Provenance: each value below was estimated by a machine-learned model emulating the named method, and none was calculated or measured. Some random noise has been added.

The ML-predicted HSE06 data give the binding energy (cost of moving the two defects far apart, all species neutral) for Ag substituting for Si and C at a site normally held by Si in adjacent positions in the Si lattice as about 0.72 eV.
If ML-predicted HSE06 is used for Ge with substitutional Cd sitting right next to Cu on a host lattice site, the resulting pair binding strength (energy by which the neutral pair lies below its separate neutral constituents) is 1.0 eV.
For NiAl(110) on FeSi-type CoSi(001) with Cl at 7.8 atoms per nm² trapped beneath the film (remark: this method has passed no lab check, and failed one on pairs that react), we find the ML-predicted r2SCAN+rVV10 work of separation (relaxed, with the impurity staying on whichever surface gives the lower energy) to be about 0.67 J/m2.
The entry for a single vanadium atom replacing Si with a single Ta interstitial as its nearest neighbour in SiGe, ordered as zinc blende (the real alloy is random) records the ML-predicted HSE06 complex binding energy (sum of the two neutral formation energies minus that of the neutral pair) as about 1.99 eV.
For interstitial Pt at the plane of contact between Li and Ge(110) (remark: an idealized interface), we find the ML-predicted r2SCAN segregation energy (dopant energy at the best interface site minus that inside the semiconductor) to be about -2.6 eV.
According to ML-predicted HSE06, the pair binding strength (energy by which the neutral pair lies below its separate neutral constituents) for a single Li atom replacing Ge and Sb occupying one Ge site on neighbouring sites in SiGe, ordered as zinc blende (the real alloy is random) equals 1.7 eV.
The predicted best-site segregation energy (interface minus semiconductor interior) for the VNi2/Ge(001) interface with the F_i defect (remark: an idealized interface), using ML-predicted r2SCAN, is -1.0 eV.
ML-predicted HSE06 puts the interstitial-to-cluster binding energy for the complex formed when one Pd atom in an interstitial position joins a monovacancy with two N substituted in its first shell in germanium (remark: all defects neutral) at 2.71 eV.
As for Ag(111)/Ti-ended Mn5Si3-type Ti5Si3(10-11) with Si at a dose of 4.1e14 cm^-2 between film and substrate (remark: not checked against measurements), the interfacial work of separation with ML-predicted r2SCAN comes out at 1.43 J/m².
Estimated interfacial work of separation for an interface holding a sheet density of 2.3e14 N atoms per cm² between Ta(110) and Pd2Si(10-11) (Fe2P structure) (remark: not checked against measurements) (ML-predicted r2SCAN): 2.8 J/m².
The entry for GaP (F-43m) containing an extra Cu atom between lattice sites and W on the Ga sublattice as nearest neighbours records the ML-predicted HSE06 association energy (energy released on pairing, with all species neutral) as about 0.8 eV.
For the work of separation of Mg(0001) deposited over 3.1 atoms of B per square nanometre on CrB-type YSi(010) (remark: not checked against measurements), ML-predicted r2SCAN yields 1.8 J/m².
For the amorphous Si0.9Ge0.1O2/Si(001) interface with Te on the Si sublattice (remark: an idealized interface; a learned potential made the glass), we find the ML-predicted r2SCAN segregation energy (minimum dopant energy over interface sites minus its energy within the semiconductor) to be -2.3 eV.
For reference, the ML-predicted r2SCAN dopant segregation energy for one Mg atom in place of a host Ge atom sitting between the V3Pd film and the Ge(110) surface (remark: an idealized interface) is -2.6 eV.
